Estimates, from a fitted model

Columns: ML-estimated bulk modulus [GPa]; ML-estimated formation enthalpy [eV per atom]; ML-estimated Debye temperature [kelvin]
Eu$_{0.9}$Ce$_{0.1}$Pd$_3$B$_{0.48}$ = 133, -0.69, 220
RbH$_3$C$_4$Se$_4$Cl$_4$ = 10.6, -0.16, 150
Zn$_{0.88}$Mn$_{0.12}$Se = 63, -0.85, 250
NiRu$_{0.21}$Fe$_{1.79}$Si = 193, -0.33, 430
PrTa$_4$In$_{12}$ = 89, -0.11, 240
Sb$_2$Ir$_2$O$_7$ = 180, -1.20, 420
Ho2Sn4CN6 [P21/c] = 78, -0.53, 320
NaAl$_{0.81}$Fe$_{0.19}$Si$_2$O$_6$ = 128, -3.03, 710